Ra7H7BBr2O4 (space group P-1) by ML-r2SCAN+rVV10 -> average electron effective mass 0.8 m_0
P63mc ZnS(10-10) on P63/mmc MoTe2(0001), fit 2 by ML-r2SCAN+rVV10 with HSE06 band edges -> VBO (ZnS relative to MoTe2) -1.3 eV
Rb2CeSnTe4 (space group P2/m) by ML-HSE06 -> predicted E_g 0.4 eV
MgSb4Se7(001) (space group I4/mmm), from the bulk band edges by ML-r2SCAN+rVV10 -> E_vac − E_VBM 4.9 eV
HfGe/Ga2AsP (001) Schottky junction by ML-r2SCAN with HSE06 band edges (remark: this method failed a lab check) -> electron Schottky barrier 1.0 eV
HgCd7Te8 (space group F-43m), Li on Hg's site by ML-DD-RSH-CAM (remark: further charges may be stable) -> (0/-) thermodynamic transition level above the valence band edge 0.0 eV
YZr2PaS2 (space group P213), pair of Zr_S and S_Zr antisite defects, charge: 0 by ML-r2SCAN -> site-exchange energy for two neighboring atoms 3.3 eV
Ca10Hf10Os6O45(001) (space group Imm2), from the bulk band edges by ML-HSE06 -> E_vac − E_VBM 5.9 eV